{"formula": "Ruddlesden–Popper Ba3Zr2O7", "case": "niobium on the zirconium site", "xc": "ML-r2SCAN with HSE06 band edges", "remark": "further charges may be stable", "E(+/0) - E_VBM [eV]": 3.9}
{"formula": "Bi2TeS2", "sg": "No. 160", "case": "lead on the bismuth site", "xc": "ML-r2SCAN+rVV10 with HSE06 band edges", "remark": "further charges may be stable", "E(+/0) - E_VBM [eV]": 0.2}
{"formula": "Ca3Ga2Sb4", "sg": "No. 15", "case": "gallium interstitial", "xc": "ML-r2SCAN with HSE06 band edges", "remark": "further charges may be stable", "E(+/0) - E_VBM [eV]": 0.4}
{"formula": "Ba2ZnN2", "sg": "I4/mmm", "case": "Fe on Zn's site", "xc": "ML-r2SCAN with HSE06 band edges", "remark": "further charges may be stable", "E(+/0) - E_VBM [eV]": 0.8}
{"formula": "ZnAl2P2S", "sg": "No. 31", "case": "gold on the aluminum site", "xc": "ML-r2SCAN with HSE06 band edges", "remark": "further charges may be stable", "E(+/0) - E_VBM [eV]": 0.5}
{"formula": "CVO4", "sg": "Pbcn", "case": "Cl on O's site", "xc": "ML-r2SCAN with HSE06 band edges", "remark": "further charges may be stable", "E(+/0) - E_VBM [eV]": 1.6}
{"formula": "Li3Zn2SbO6", "sg": "No. 12", "case": "aluminum on the zinc site", "xc": "ML-DD-RSH-CAM", "remark": "further charges may be stable", "E(+/0) - E_VBM [eV]": 5.9}
{"formula": "GaAlO3", "sg": "Pna21", "case": "Si on Al's site", "xc": "ML-r2SCAN with HSE06 band edges", "remark": "further charges may be stable", "E(+/0) - E_VBM [eV]": 5.2}
{"formula": "Ca5Ce3DyNb7O30", "sg": "P-1", "case": "Dy vacancy", "xc": "ML-HSE06", "remark": "further charges may be stable; 4f levels left out", "E(+/0) - E_VBM [eV]": 1.3}
{"formula": "SrGe2O5", "sg": "No. 2", "case": "lanthanum on the strontium site", "xc": "ML-r2SCAN with HSE06 band edges", "remark": "further charges may be stable", "E(+/0) - E_VBM [eV]": 4.3}
{"formula": "CaO", "sg": "No. 57", "case": "dysprosium on the calcium site", "xc": "ML-HSE06", "remark": "further charges may be stable; 4f levels left out", "E(+/0) - E_VBM [eV]": 5.3}
{"formula": "Sr3BN3", "sg": "No. 123", "case": "nitrogen vacancy", "xc": "ML-HSE06", "remark": "further charges may be stable", "E(+/0) - E_VBM [eV]": 1.4}
{"formula": "BaMg2As2", "sg": "No. 164", "case": "chromium on the magnesium site", "xc": "ML-r2SCAN+rVV10 with HSE06 band edges", "remark": "further charges may be stable", "E(+/0) - E_VBM [eV]": 0.5}
{"formula": "Sr2Ca4ZnO7", "sg": "No. 186", "case": "promethium on the strontium site", "xc": "ML-HSE06", "remark": "further charges may be stable; 4f levels left out", "E(+/0) - E_VBM [eV]": 4.5}
{"formula": "Mg2SrO3", "sg": "No. 164", "case": "oxygen interstitial", "xc": "ML-r2SCAN with HSE06 band edges", "remark": "further charges may be stable", "E(+/0) - E_VBM [eV]": 0.7}
{"formula": "Y3CuGeS7", "sg": "No. 173", "case": "phosphorus on the germanium site", "xc": "ML-HSE06", "remark": "further charges may be stable", "E(+/0) - E_VBM [eV]": 2.2}
{"formula": "Ba3GeO", "sg": "No. 74", "case": "germanium vacancy", "xc": "ML-HSE06", "remark": "further charges may be stable", "E(+/0) - E_VBM [eV]": 0.4}
{"formula": "SrAgAsO4", "sg": "No. 63", "case": "phosphorus on the arsenic site", "xc": "ML-r2SCAN with HSE06 band edges", "remark": "further charges may be stable", "E(+/0) - E_VBM [eV]": 0.5}
{"formula": "Ba3(AsO4)2", "sg": "No. 166", "case": "dysprosium on the barium site", "xc": "ML-HSE06", "remark": "further charges may be stable; 4f levels left out", "E(+/0) - E_VBM [eV]": 4.6}
{"formula": "Ag6SnWS8", "sg": "No. 216", "case": "tin on the silver site", "xc": "ML-DD-RSH-CAM", "remark": "further charges may be stable", "E(+/0) - E_VBM [eV]": 1.8}
{"formula": "GaAlN2", "sg": "No. 156", "case": "arsenic on the gallium site", "xc": "ML-HSE06", "remark": "further charges may be stable", "E(+/0) - E_VBM [eV]": 2.6}
{"formula": "Sr2Be4Al2InAs7", "sg": "Cc", "case": "interstitial As", "xc": "ML-HSE06", "remark": "further charges may be stable", "E(+/0) - E_VBM [eV]": 0.4}
{"formula": "Bi3CuGeSe7", "sg": "No. 173", "case": "lead on the bismuth site", "xc": "ML-r2SCAN with HSE06 band edges", "remark": "further charges may be stable", "E(+/0) - E_VBM [eV]": 0.2}
{"formula": "Cu2CoGeS2Se2", "sg": "No. 6", "case": "nickel on the cobalt site", "xc": "ML-r2SCAN+rVV10 with HSE06 band edges", "remark": "further charges may be stable", "E(+/0) - E_VBM [eV]": 0.2}
{"formula": "Ga2Se3", "sg": "No. 15", "case": "selenium on the gallium site", "xc": "ML-r2SCAN with HSE06 band edges", "remark": "further charges may be stable", "E(+/0) - E_VBM [eV]": 0.5}
{"formula": "Rb2LaScSe4O12", "sg": "No. 81", "case": "rubidium on the lanthanum site", "xc": "ML-HSE06", "remark": "further charges may be stable", "E(+/0) - E_VBM [eV]": 0.8}
{"formula": "ZnBeSi2N4", "sg": "No. 82", "case": "phosphorus on the silicon site", "xc": "ML-r2SCAN with HSE06 band edges", "remark": "further charges may be stable", "E(+/0) - E_VBM [eV]": 4.7}
{"formula": "MgZnSi2P4", "sg": "No. 82", "case": "terbium on the zinc site", "xc": "ML-HSE06", "remark": "further charges may be stable; 4f levels left out", "E(+/0) - E_VBM [eV]": 2.0}
{"formula": "CaIn2Se4", "sg": "No. 66", "case": "tin on the indium site", "xc": "ML-r2SCAN with HSE06 band edges", "remark": "further charges may be stable", "E(+/0) - E_VBM [eV]": 1.8}
{"formula": "SrHfN2", "sg": "No. 129", "case": "strontium interstitial", "xc": "ML-HSE06", "remark": "further charges may be stable", "E(+/0) - E_VBM [eV]": 2.5}
{"formula": "Na2S", "sg": "No. 225", "case": "palladium on the sodium site", "xc": "ML-HSE06", "remark": "further charges may be stable", "E(+/0) - E_VBM [eV]": 1.5}
{"formula": "CaWO4", "sg": "I41/a", "case": "interstitial H", "xc": "ML-DD-RSH-CAM", "remark": "further charges may be stable", "E(+/0) - E_VBM [eV]": 5.1}